Approximate values: calculated results with some random noise added.

Approximate r2SCAN+rVV10 | a SrSi$_6$N$_8$(010) (Imm2)/RuAl$_2$(001) (Fddd) junction | ideal work of separation | 1.83 J m-2
The approximate r2SCAN+rVV10 with HSE06 band edges result for the VBM of the film relative to the substrate of P21/c La2SiO5(100) on P-1 Bi4O7(010) is about 0.1 eV.
The approximate HSE result for the max. E$_{TS}$ over solute jumps of C migration by the vacancy mechanism in MgO (Fm-3m, rock-salt, on O's site, paired with a vacancy of O, charge 0, unpaired electrons: 2) (remark: If the spin changes on the way, to 0 unpaired electrons, the barrier in r2SCAN could be as low as 3.45 eV; If the spin changes on the way, to 0 unpaired electrons, the barrier in HSE06 could be as low as 3.22 eV) is about 3.78 eV.
Using approximate PBE0, we find that the transition level (7+/5+) above E$_v$ for $\mathrm{F_{O}}$-$\mathrm{C_{O}}$ in m-hafnium dioxide (remark: C_O–F_O(+7) has rearranged away from the named sites; C_O–F_O(+7) may not be converged; C_O–F_O(+5) may not be converged) is 1.70 eV.
Q: What is the approximate r2SCAN+rVV10 ideal work of separation for an Y$_2$BiO$_2$(001) (I4/mmm)/MgSe(100) (Fm$\bar{3}$m) junction (remark: this method failed a lab check: work of separation)? A: about 1.39 J m-2.
In the approximate HSE description of Na on Cd's site next to a vacancy of Te in zinc-blende CdTe (F-43m), the complex binding energy for neutral pair from neutral constituents (positive means attraction) is 1.8 eV.
The short answer is that the approximate HSE complex binding energy for neutral pair from neutral constituents (positive means attraction) for Si on Zr's site next to Ti on Zr's site in monoclinic ZrO2 (P21/c) is 0.2 eV.
In this work, the three-dimensional migration energy for vacancy-mediated B diffusion on the Si sublattice in diamond-cubic elemental silicon (singly negative, unpaired electrons: 2) at the approximate HSE level is about 2.1 eV.
In the case of Sn substituting for Al, Ga or In at the In$_{0.5}$Al$_{0.5}$As/In$_{0.5}$Ga$_{0.5}$As(001) interface (0.72×10¹⁴ per cm²), the interfacial segregation energy relative to bulk In$_{0.5}$Ga$_{0.5}$As from approximate r²SCAN is about 0.0 eV.
For the CBM of the film relative to the substrate for As$_2$Te$_3$(100) (C2/m) grown on B$_4$C(010) (Cm), the approximate r2SCAN+rVV10 with HSE06 band edges value is about -1.92 eV.
At the approximate HSE level, the complex binding energy for neutral pair from neutral constituents (positive means attraction) for $\mathrm{Si_{Ga}}$-$\mathrm{Al_{Ga}}$ in alpha-gallium(III) nitride is -0.35 eV.
At the approximate r²SCAN level, the impurity energy at the interface relative to the Si interior for interstitial O at the Si$_{0.5}$Ge$_{0.5}$/Si(110) interface (0.6×10¹⁴ per cm²) (remark: the alloy is an ordered stand-in) is about -0.20 eV.
The approximate r²SCAN E$_{seg}$ at the most stable site for the Cu(Re) alloy at 650 K is -0.10 eV.
According to approximate HSE, the max. E$_{TS}$ over solute jumps for N migration by the vacancy mechanism in SnO (P4/nmm, tetragonal, on O's site, paired with a vacancy of O, charge +1) equals 1.12 eV.
When GeTe(111) (Fm$\bar{3}$m) with a CoSi$_2$(111) (Fm$\bar{3}$m) overlayer (remark: this method failed a lab check: a barrier's change between two metals on one substrate) is treated with approximate r2SCAN+rVV10 with HSE06 band edges, the Φ$_{Bn}$ is 0.75 eV.
